# Learned estimates of DFT results for possibly hypothetical materials (not calculations)

Crystal, Space group, Case, Theory, Result
CaGa4O7, #8, -, ML-r2SCAN+rVV10, mean lattice thermal conductivity with one isotope of each element at 300 K by the Boltzmann equation in r2SCAN 4.9 W/(m K)
Mg2In2GeSe2S6, #2, at 300 K, ML-r2SCAN+rVV10, isotopically pure lattice thermal conductivity 2.12 W/(m K)
NaCaMg3BAs4, #15, temperature: 300, ML-r²SCAN, mean lattice thermal conductivity with one isotope of each element at 300 K by the Boltzmann equation in r2SCAN 1.71 W/(m K)
RbAg3HfSe4, #215, -, ML-r²SCAN, mean lattice thermal conductivity with one isotope of each element at 300 K by the Boltzmann equation in r2SCAN 0.46 W/(m K)
Ca5Zr4RuO15, #164, -, ML-r²SCAN, mean lattice thermal conductivity with one isotope of each element at 300 K by the Boltzmann equation in r2SCAN 3.6 W/(m K)
Ag2MgSiSe3S, Pmn21, temperature: 300, ML-r²SCAN, mean lattice thermal conductivity with one isotope of each element at 300 K by the Boltzmann equation in r2SCAN 0.64 W/(m K)
Zn3ScGaS6, #160, at 300 K, ML-r²SCAN, isotopically pure lattice thermal conductivity 10.0 W/(m K)
CaMgGe, #62, at 300 K, ML-r²SCAN, isotopically pure lattice thermal conductivity 4.7 W/(m K)
Bi2MnF11, C2/c, at 300 K, ML-r2SCAN+U, isotopically pure lattice thermal conductivity 1.04 W/(m K)
LaTaO4, P21/c, temperature: 300, ML-r²SCAN, mean lattice thermal conductivity with one isotope of each element at 300 K by the Boltzmann equation in r2SCAN 2.45 W/(m K)
Zn3Cd3Hg2Te8, P-1, -, ML-r2SCAN+rVV10, mean lattice thermal conductivity with one isotope of each element at 300 K by the Boltzmann equation in r2SCAN 1.05 W/(m K)
ScCuSeS, P21/c, at 300 K, ML-r²SCAN, isotopically pure lattice thermal conductivity 1.94 W/(m K)
Cs3CdSiSbP2, P3, at 300 K, ML-r2SCAN+rVV10, isotopically pure lattice thermal conductivity 0.60 W/(m K)
Ba3CaCe2Th2P8, P63/mmc, -, ML-r²SCAN, mean lattice thermal conductivity with one isotope of each element at 300 K by the Boltzmann equation in r2SCAN 4.0 W/(m K)
HfOSe, P213, -, ML-r²SCAN, mean lattice thermal conductivity with one isotope of each element at 300 K by the Boltzmann equation in r2SCAN 8.3 W/(m K)
Cs4BaSr3Sb3AsO12, #143, -, ML-r²SCAN, mean lattice thermal conductivity with one isotope of each element at 300 K by the Boltzmann equation in r2SCAN 0.79 W/(m K)
Ba2Cr2HgTe4S2, P-1, at 300 K, ML-r2SCAN+rVV10, isotopically pure lattice thermal conductivity 0.82 W/(m K)
AgZnGaS3, I-42d, temperature: 300, ML-r²SCAN, mean lattice thermal conductivity with one isotope of each element at 300 K by the Boltzmann equation in r2SCAN 2.32 W/(m K)
CaLaMgNbO6, P21, temperature: 300, ML-r²SCAN, mean lattice thermal conductivity with one isotope of each element at 300 K by the Boltzmann equation in r2SCAN 3.7 W/(m K)
KNa4CuO2S, P4/mmm, temperature: 300, ML-r²SCAN, mean lattice thermal conductivity with one isotope of each element at 300 K by the Boltzmann equation in r2SCAN 2.13 W/(m K)
Cu3TaTe3Se, #160, at 300 K, ML-r2SCAN+rVV10, isotopically pure lattice thermal conductivity 5.1 W/(m K)
Sr5Gd6O14, #11, temperature: 300, ML-r²SCAN, mean lattice thermal conductivity with one isotope of each element at 300 K by the Boltzmann equation in r2SCAN 2.45 W/(m K)
SiB2S3, Im-3, at 300 K, ML-r²SCAN, isotopically pure lattice thermal conductivity 8.0 W/(m K)
Tm4Cu2Te3Se4, #62, at 300 K, ML-r²SCAN, isotopically pure lattice thermal conductivity 1.31 W/(m K)